Estimated by a model fitted to DFT

We ran surrogate r2SCAN+rVV10 on YGe(010) on a GaP(110) substrate (remark: this method failed a lab check: work of separation) and found that its separation work is 1.5 J/m^2.
We ran surrogate r2SCAN+rVV10 on Th(100) on a tetragonal HfO2(001) substrate (remark: this method failed a lab check: work of separation) and found that its separation work is 2.2 J/m^2.
When Hf5Te4(110) on a V6Si5(110) substrate is calculated with surrogate r2SCAN+rVV10, the separation work is 1.7 J/m^2.
When YP(100) on a LaMg(110) substrate is calculated with surrogate r2SCAN+rVV10, the separation work is 1.4 J/m^2.
We ran surrogate r2SCAN+rVV10 on ZrSi(001) on a NaCl(100) substrate (remark: this method failed a lab check: work of separation) and found that its separation work is 0.5 J/m^2.
When LaRh2(100) on a NbP(103) substrate is calculated with surrogate r2SCAN+rVV10, the separation work is 3.3 J/m^2.
We ran surrogate r2SCAN+rVV10 on I4/mcm Ta2Ni(110) on R-3m MgCN2(01-12) (remark: this method failed a lab check: work of separation) and found that its separation work is 1.8 J/m^2.
When Ta5Si3(101) on a Ti(10-10) substrate is calculated with surrogate r2SCAN+rVV10, the separation work is 4.6 J/m^2.
We ran surrogate r2SCAN+rVV10 on Ti3AlC(110) on a Li(111) substrate and found that its separation work is 2.3 J/m^2.
We ran surrogate r2SCAN+rVV10 on Pm-3m LaPd3(110) on Pm-3m FeCo(110) and found that its separation work is 3.4 J/m^2.
When Ni3S2(01-12) on an In(110) substrate is calculated with surrogate r2SCAN+rVV10, the separation work is 2.1 J/m^2.
When Pd3Te2(021) on a SrPd5(10-10) substrate is calculated with surrogate r2SCAN+rVV10, the separation work is 2.5 J/m^2.